Estimated by a model fitted to DFT

{"compound": "corundum alumina", "system": "interstitial manganese diffusion, q=0", "method": "estimated r²SCAN", "migration barrier [eV]": 2.42}